{"formula": "RhRu2Sb2Si2Y", "sg": "Fddd", "xc": "ML-r²SCAN", "remark": "probably metallic, and in good metals electrons carry most of the heat", "minimum lattice thermal conductivity [W/(m K)]": 0.89}
{"formula": "Cu2La2Sn", "sg": "P4/mbm", "xc": "ML-r²SCAN", "volume-normalized absorption cross section of a small nanosphere in water (700–1350 nm) [μm²/μm³]": 5.44}
{"formula": "Cs2La2O39S4Zr12", "sg": "P-3", "xc": "ML-r²SCAN+U", "DOS effective mass m_d* of the conduction band [m₀]": 5.2}
{"formula": "Te12H8O14Sr2", "sg": "P-1", "xc": "ML-r²SCAN+SOC", "valence-band spin splitting Δ_v [meV]": 0.00}